# ML estimates

* Bi<sub>2</sub>O<sub>2</sub>S (101) surface (I4/mmm, tetragonal), from the bulk band edges: ML-HSE06 VBM depth below vacuum 4.75 eV
* MoLuO<sub>3</sub> (001) surface (Cmcm, orthorhombic), from the bulk band edges: ML-r²SCAN VBM depth below vacuum 4.17 eV
* Sr<sub>2</sub>GeTe<sub>2</sub>S<sub>2</sub> (001) surface (P2<sub>1</sub>/m, monoclinic), from the bulk band edges: ML-HSE06 VBM depth below vacuum 3.82 eV
* C<sub>28</sub>H<sub>28</sub>MnN<sub>6</sub>O<sub>12</sub> (010) surface (P-1, triclinic), from the bulk band edges: ML-HSE06 VBM depth below vacuum 5.50 eV
* Li6UO6 (R-3m), (0001) surface, from the bulk band edges: ML-r²SCAN VBM depth below vacuum 4.70 eV
* CdLa<sub>2</sub>S<sub>4</sub> (110) surface (Fd-3m, cubic), from the bulk band edges: ML-HSE06 VBM depth below vacuum 5.94 eV
* Mg<sub>2</sub>CdAs<sub>2</sub> (01-14) surface (P-3m1, trigonal), from the bulk band edges: ML-r²SCAN VBM depth below vacuum 4.37 eV
* Mo<sub>2</sub>RhCsO<sub>8</sub> (10-13) surface (P-3m1, trigonal), from the bulk band edges: ML-HSE06 VBM depth below vacuum 7.44 eV